Estimates, from a fitted model

For each compound: ML-estimated room-temperature resistivity [μΩ cm]; ML-estimated volume per atom [Å³]; ML-estimated formation enthalpy [eV per atom]; ML-estimated bulk modulus B [GPa]
Y2Mn5Si | 224 16.89 -0.36 89
cubic La0.75Cu0.25 [Fm-3m, No. 225] | 127 31.7 -0.11 30.3
Co3PtN | 91 11.12 -0.10 230
La7Gd2Ge2Pd3Au2 | 213 26.7 -0.8 63
Ru2Nb3 | 67 16.10 -0.23 240
hexagonal SrSb2 [P6/mmm, No. 191] | 108 31.5 -0.70 33.5
NiTbN | 73 14.14 -1.1 149
Co0.9Mn0.1Se1.77 | 243 17.21 -0.43 85
Ta2CS | 53 13.78 -0.9 215
CeLa3Mg3Mo3Ge9 | 151 20.5 -0.57 95
Mg4N | 20.1 17.66 -0.33 55
W0.84Mo0.16C | 21.0 10.36 -0.22 392
monoclinic Sr2Ni2Al [C2/c, No. 15] | 53 23.3 -0.25 50.0
NdAl4NiSb2 | 56 21.3 -0.57 76
cubic Ce3InC0.8406B0.0934N0.025 [Pm-3m, No. 221] | 179 26.6 -0.53 57
Si3W2 | 25.8 13.58 -0.29 234
GaCr3Te2 | 210 20.2 -0.28 57
Ta0.92Sb0.95Te0.05 | 161 20.9 -0.25 127
Si6Nb10C | 62 15.32 -0.69 203
SrFe9Co2 | 56 13.73 0.04 112
Nb7Al3B8 | 32.3 11.66 -0.71 220
NbZnRh | 56 15.19 -0.40 195
FePt3N | 123 13.21 -0.06 244
VGaRuIr | 101 13.66 -0.47 263